Learned estimates of DFT results for possibly hypothetical materials (not calculations)

Sr2ZnSe2S in Cmc21 was studied in ML-r²SCAN+rVV10, where its predicted V(dE_g/dV) equals -0.98 eV.
Within ML-r²SCAN + spin-orbit coupling, Ba3Si2B6O16 in P-1 is found to have a r2SCAN Eg w/ SOC of 6.22 eV.
Within ML-r²SCAN+rVV10 shifted to the HSE06 gap, C3H6BrNAl in P21/c is found to have a double refraction for 589 nm light of 0.063.
Within ML-r²SCAN+rVV10, Cs2US6 in P42/nmc is found to have a hole DOS effective mass of 3.70 m_e.
Within ML-r2SCAN meta-GGA, Ba3CoSb2O9 in Cmc21 is found to have a C66 of 54.2 GPa.
Within ML-r²SCAN+rVV10, Cmc21 Ag2GeS3(010) on F-43m GaAs(111)B is found to have an interfacial dipole energy of 0.41 eV.
Zr2Se3 in P-31c was studied in ML-r2SCAN meta-GGA, where its density of states at the Fermi level equals 0.421 per eV per atom.
P-43m Cu3NbSe4(100) on Pca21 CoAsS(010) was studied in ML-r²SCAN+rVV10, where its minimum interfacial distance equals 2.24 angstrom.
HfNi2Y in P4/mmm was studied in ML-r2SCAN meta-GGA, where its C11 equals 186 GPa.
Sr2IrZn4Ge3 in P-4m2 was studied in ML-r2SCAN meta-GGA, where its interband ε2 at 0.5 eV equals 45.5.
Within ML-r2SCAN meta-GGA, Pr4GaGe3 in Pmm2 is found to have a vl of 4.40 km/s.
amorphous Si44Se33As23 was studied in ML-r²SCAN+rVV10 (remark: a learned potential made the glass), where its ⟨CN⟩ equals 3.1.
GaMgCu4Al2 in P4/mmm was studied in ML-r2SCAN meta-GGA, where its reflectivity at 450 nm equals 72.6 %.
Within ML-r2SCAN meta-GGA, Mg2ZnAl3 in R-3m is found to have a Fermi-level density of states of 0.363 per eV per atom.
Within ML-r²SCAN+rVV10, Sr5As4 in Cmce is found to have a F_vib(1000 K) of -476 meV atom⁻¹.
SbBe12 in I4/mmm was studied in ML-r2SCAN meta-GGA, where its interband ε2 at 1 eV equals 34.7.
TiRuAs4 in Cm was studied in ML-r2SCAN meta-GGA, where its spin polarisation at the Fermi level equals 9 %.
Within ML-r2SCAN meta-GGA, the (100) surface of Sc3MoN5 in I4/mcm (from the bulk band edges) is found to have a conduction band minimum below the vacuum level of 3.16 eV.
Sr2Zr2Zn in C2/c was studied in ML-r2SCAN meta-GGA, where its density of states at the Fermi level equals 0.71 per eV per atom.
Within ML-r²SCAN+rVV10, a Sn(100)/MgCO3(10−14) stack (remark: this method failed a lab check) is found to have an adhesion energy Wad (capped at twice the metal's surface energy) of 0.302 J/m^2.
CsRbNpCl5 in P-1 was studied in ML-r²SCAN+U, where its atomic volume equals 35.9 Å³/atom.
Within ML-r²SCAN+rVV10 and r²SCAN, Cd2ZnSe2S in P3m1 is found to have a thin-film piezo coefficient e31f (max.) of 0.293 C/m².
Tm2CdO2Cl4 in P3 was studied in ML-r²SCAN shifted to the HSE06 gap, where its refractive index n (λ = 589 nm) equals 1.91.
LaIr4Cu in P-6m2 was studied in ML-r2SCAN meta-GGA, where its lightness (L*) equals 83.3.
Within ML-r²SCAN+rVV10, Y2MoAu5(Au2) in Cc is found to have a magnetic moment of 0.001 Bohr magnetons per atom.
Within ML-r²SCAN+U+rVV10, ZnFe3Co2Si2O12 in P63/mmc is found to have a mass per unit volume of 4.75 g/cm³.
ZrNb2V5W3 in Pmm2 was studied in ML-r2SCAN meta-GGA, where its interband ε2 at 1 eV equals 39.6.
Within ML-r2SCAN meta-GGA, Ir6PdRh in P-6m2 is found to have an A^U of 0.226.
GdAg9Sn3P26 in R3m was studied in ML-r2SCAN meta-GGA, where its rate of change of the band gap with pressure equals -21 meV/GPa.
Within ML-r²SCAN+D4, YS3 in Cmcm is found to have an elastic modulus of 76 GPa.
YHfAg6 in Pmm2 was studied in ML-r2SCAN meta-GGA, where its interband ε2 at 1.5 eV equals 18.9.
La3Zn9Cu2Pd4 in P1 was studied in ML-r2SCAN meta-GGA, where its hyperbolic spectral bandwidth Δ(ħω) equals 0.000 eV.